Surrogate-model predictions

Si (Fd-3m), Ru migration by the interstitial mechanism, diamond-cubic, charge +2 / ML-DFT-HSE06 / migration barrier 1.29 eV
hexagonal SiC (silicon carbide) (P63mc), migration of the Bi(C)–Vac(C) pair, 4H, doubly positive / ML-predicted DFT-r2SCAN / migration barrier 5.56 eV
hexagonal BeO (beryllium oxide) (P63mc), migration of the Ta(Be)–Vac(Be) pair, wurtzite, doubly negative / estimated DFT-HSE06 / migration barrier 2.44 eV
CdTe (cadmium telluride), diffusion of interstitial beryllium, doubly positive / surrogate DFT-r2SCAN / migration barrier 0.66 eV
tetragonal ZrO2 (zirconia) (P42/nmc), diffusion of interstitial gallium, tetragonal, triply positive / ML-estimated DFT-HSE06 / migration barrier 2.05 eV
HfO2 (P21/c), Au migration by the interstitial mechanism, monoclinic, charge +1 / ML-predicted DFT-HSE06 / migration barrier 2.14 eV